At the ML-r2SCAN meta-GGA level, rhombohedral PbY2S4 (space group R-3m) shows a K0 of 40.2 GPa.
At the ML-r2SCAN meta-GGA level, Sr2Cu2Si2Ni2AgPd (space group P-4m2) shows a K0 of 87 GPa.
According to ML-DFT (PBEsol), HoVCrB4 (space group P21) has a K0 of 221 GPa.
At the ML-r2SCAN meta-GGA level, monoclinic Ra3Gd4Cd3Sn3O18 (space group P2_1) shows a K0 of 128 GPa.
According to ML-r2SCAN+rVV10, RbGeI5 (space group C2/c) has a K0 of 9.9 GPa.
At the ML-r2SCAN+U level, orthorhombic Fe2W2O9 (space group Cmc2_1) shows a K0 of 60 GPa.
According to ML-r2SCAN meta-GGA, MnAu6Zn (space group Cmce) has a K0 of 139 GPa.
According to ML-r2SCAN meta-GGA, tetragonal NdNi2Bi2 (space group P4/nmm) has a K0 of 91 GPa.
According to ML-r2SCAN meta-GGA, monoclinic Sn5VO3 (space group P2_1) has a K0 of 47.3 GPa.
At the ML-r2SCAN+rVV10 level, rhombohedral InTiTe2 (space group R-3m) shows a K0 of 38.0 GPa.
According to ML-r2SCAN meta-GGA, orthorhombic V2Rh3 (space group Pbam) has a K0 of 246 GPa.
At the ML-r2SCAN+rVV10 level, monoclinic Rb3Tl2InCl6 (space group C2/m) shows a K0 of 19.5 GPa.
According to ML-r2SCAN meta-GGA, Eu6MoO12 (space group R-3) has a K0 of 141 GPa.
According to ML-r2SCAN+D4, monoclinic Sb6As8Se3 (space group C2) has a K0 of 25.4 GPa.
At the ML-r2SCAN+rVV10 level, tetragonal Y16GaBSe6S8 (space group P4/mmm) shows a K0 of 88 GPa.
At the ML-r2SCAN+rVV10 level, orthorhombic RbCu2I3 (space group Cmcm) shows a K0 of 18.2 GPa.
According to ML-r2SCAN meta-GGA, Ti5MnSb2 (space group I4/mcm) has a K0 of 112 GPa.
According to ML-r2SCAN meta-GGA, orthorhombic VCoAs (space group Pnma) has a K0 of 173 GPa.
At the ML-r2SCAN meta-GGA level, monoclinic K2Ca6Si4O15 (space group P2/c) shows a K0 of 99 GPa.
At the ML-r2SCAN meta-GGA level, Li6La(BO3)3 (space group P21/c) shows a K0 of 83 GPa.
According to ML-r2SCAN+U, Ca6Mn3Te2AtSe6O12 (space group Pbam) has a K0 of 61 GPa.
At the ML-r2SCAN+U level, tetragonal Cs2GeF4 (space group I4/mmm) shows a K0 of 27.8 GPa.
At the ML-r2SCAN+U level, monoclinic Zn2Pd3O8 (space group C2/m) shows a K0 of 144 GPa.
At the ML-r2SCAN meta-GGA level, SrCa4Ce4Al6Ag (space group P-4) shows a K0 of 40.9 GPa.